Approximate values from a learned model for possibly hypothetical materials:

Within ML-r2SCAN+rVV10, orthorhombic Ag2HgSiSe4 [I222] is found to have a total (electronic + ionic) dielectric constant of 14.7.

Mg2AlHgTe4 [Cmc21] was studied in ML-r2SCAN and r2SCAN+rVV10, where its total (electronic + ionic) dielectric constant equals 10.2.

Within ML-r²SCAN, rhombohedral BiAlO3 (bismuth aluminum oxide) [R3c] is found to have a total (electronic + ionic) dielectric constant of 48.0.

Within ML-r²SCAN, rhombohedral LiSbF6 [R-3] is found to have a total (electronic + ionic) dielectric constant of 4.90.

monoclinic CdMnAl4Se8 (cadmium manganese aluminum selenide) [C2] was studied in ML-r2SCAN and HSE06, where its total (electronic + ionic) dielectric constant equals 7.9.

SnNb2O6 [R3m] was studied in ML-r²SCAN, where its total (electronic + ionic) dielectric constant equals 69.

rhombohedral Ca2AsCl [R-3m] was studied in ML-r²SCAN, where its total (electronic + ionic) dielectric constant equals 12.7.

LaAl3(BO3)4 [C2] was studied in ML-r2SCAN and HSE06, where its total (electronic + ionic) dielectric constant equals 10.9.

Within ML-r2SCANh, orthorhombic PbMnHf2Nd2O10 [Imm2] is found to have a total (electronic + ionic) dielectric constant of 36.7.

Within ML-r2SCAN and r2SCAN+rVV10, orthorhombic Ba4TeS3 [Pmmm] is found to have a total (electronic + ionic) dielectric constant of 13.7.

Within ML-r2SCAN+U, with HSE06's ε∞, triclinic SnFe2Sr4Te2O13 [P-1] is found to have a total (electronic + ionic) dielectric constant of 24.2.

orthorhombic SnP2O7 [P2_12_12_1] was studied in ML-r²SCAN, where its total (electronic + ionic) dielectric constant equals 5.97.